Ge2TeS3 (Cm); ML-r2SCAN and r2SCAN+rVV10; refractive index: 2.33
CsKAl2F8 (Pnma); ML-DFT (r2SCAN); refractive index: 1.397
Ba2YAg5S6 (C2/m); ML-DFT (r2SCAN); refractive index: 2.55
Al4SnO8 (Pm); ML-hybrid DFT (HSE06); refractive index: 1.72
melilite-type Sr2ZnGe2O7; ML-hybrid DFT (HSE06); refractive index: 1.71
HfTi3O8 (Pc); ML-HSE06, of the electrons alone, at long wavelengths; refractive index: 2.33
YNbF6 (R3); ML-hybrid DFT (HSE06); refractive index: 1.463
Li4In2O5 (I-43m); ML-DFT (r2SCAN); refractive index: 1.90
LaAg5S4 (C2/m); ML-hybrid DFT (HSE06); refractive index: 2.68
Cs3Zr2Br9 (Cmc21); ML-hybrid DFT (HSE06); refractive index: 1.98
Ra2Sr6MgHg3Se18 (C2); ML-hybrid DFT (HSE06); refractive index: 2.46
K2PdAs2 (Cmcm); ML-hybrid DFT (HSE06); refractive index: 2.66
Sr6Nb2O11 (P1); ML-hybrid DFT (HSE06); refractive index: 1.89
CaZnTeO5 (C2/c); ML-DFT (r2SCAN); refractive index: 1.89
SrTl2SnSe4 (P21/c); ML-r2SCAN and r2SCAN+rVV10; refractive index: 2.72
LiFe2MoH6F6 (I4mm); ML-r2SCAN+U and HSE06; refractive index: 1.68